# Predictions of a model fitted to DFT for materials that may not exist (not first-principles results)

Calculations on the (1 0 1) face of monoclinic GeO (germanium monoxide) (Pm, no. 6) (from the bulk band edges) with ML-DFT-HSE06 yield an IP of 5.23 eV.
Calculations on the (10-10) surface of SbPtGa (P-6m2) with ML-DFT-r2SCAN yield a surface energy per unit area of 0.63 J/m2.